* TiAl3(112) (I4/mmm)/LaSb5O12(10-14) (R-3m): ML-r2SCAN+rVV10 with HSE06 band edges (remark: this method failed a lab check) electron barrier height 1.11 eV
* ZrB2(10-11) (P6/mmm)/PbS(110) (Fm-3m): ML-r2SCAN+rVV10 with HSE06 band edges (remark: this method failed a lab check) electron barrier height -0.31 eV